Every entry in this file is a machine-learned estimate of what the listed functional would return, not a calculated or measured result. Some random noise has been added.

Using estimated r2SCAN, we find that the interfacial segregation energy for interstitial O at the buried interface of PdIn (CsCl type)-covered SiGe(001) (remark: an idealized interface) is -1.0 eV.
Applied to Ni at an interstitial site in the interfacial region of YIn/Si(111) (remark: an idealized interface), estimated r2SCAN gives the energy of segregation (dopant at the optimal interface site minus dopant in the semiconductor) as about -1.6 eV.
The estimated r2SCAN value of the interface segregation energy (lowest-energy interface site minus semiconductor bulk site) for N at a site normally held by Si at the plane of contact between TaRh3 (relaxed from COD 1537859) and Si(001) (remark: an idealized interface) is -2.7 eV.
Turning to interstitial Al in the interfacial region of PdGa5 (relaxed from COD 1522867)/Si(110) (remark: an idealized interface), the estimated r2SCAN interfacial segregation energy amounts to -2.5 eV.
The estimated r2SCAN segregation energy per atom (most stable interface position minus a position inside the semiconductor) for a single Na interstitial at the Si(001) face beneath a layer of Bi (arsenic type) (remark: an idealized interface) is -2.32 eV.
The estimated r2SCAN value of the interfacial dopant segregation energy for an interface between Sc2Pt (relaxed from COD 2106085) and Si(110) containing S substituting for Si (remark: an idealized interface) is about -2.4 eV.
Based on estimated r2SCAN, the interfacial segregation energy (energy at the preferred interface site, taking the semiconductor interior as zero) for S on the Si sublattice in the interfacial region of amorphous La2O3/Si(001) (remark: an idealized interface; a learned potential made the glass) is estimated at -0.64 eV.
In estimated r2SCAN, the solute segregation energy (energy with the dopant at its preferred interface site less that with it in the semiconductor) associated with an interstitial N atom placed at the Bi (arsenic type)-on-Si(001) interface (remark: an idealized interface) is -1.7 eV.
For one As atom in place of a host Si atom at the interface that Si(001) forms with TiAl3 (D022) (remark: an idealized interface), estimated r2SCAN gives the segregation energy (energy change on moving the dopant from inside the semiconductor to its most stable interface site) as -0.8 eV.
[estimated r2SCAN] The interfacial segregation energy (energy at the preferred interface site, taking the semiconductor interior as zero) for S on the Ge sublattice at the Ge(001) face beneath a layer of amorphous TiZrO4 (remark: an idealized interface; a learned potential made the glass) is -2.16 eV.
